| Formula | Symmetry | Method | Bare conduction-electron plasma energy E_p [eV] |
|---|---|---|---|
| ScSn4Se8 | R-3m | ML-DFT (r2SCAN) | 2.44 |
| Zr2SiAs | Amm2 | ML-DFT (r2SCAN) | 4.27 |
| KNa2Ce10Si23 | P-6m2 | ML-DFT (r2SCAN) | 1.79 |
| FeAuPtAl | F-43m | ML-DFT (r2SCAN) | 6.26 |
| ZrTiHgO2 | Cmmm | ML-DFT (r2SCAN) | 3.45 |
| CaPtGeSi2 | I4mm | ML-DFT (r2SCAN) | 4.64 |
| SrHf4Fe3Pt11 | C2/m | ML-DFT (r2SCAN) | 2.82 |
| Sr2Pd4AlGe3 | P-4m2 | ML-DFT (r2SCAN) | 4.75 |